Machine-learning estimates, not calculations

zinc-blende ZnSe (F-43m), Cl on Se's site next to interstitial F by ML-HSE06 → complex binding energy (positive = bound) for p-type limit, EF = Ev 0.29 eV
Ge, N_{Ge}-Y_{Ge} by estimated HSE06 (remark: shallow levels aren't counted) → (-2/-1) level relative to the valence band maximum 0.65 eV
zinc-blende BAs (F-43m), B-vacancy-assisted migration of B-site Li, charge state -1 by ML-estimated r2SCAN → migration barrier 3.48 eV
cubic In2O3, Ga_{In}-Li_{i} by estimated HSE06 → complex binding energy (positive = bound) for neutral pair from neutral constituents 0.21 eV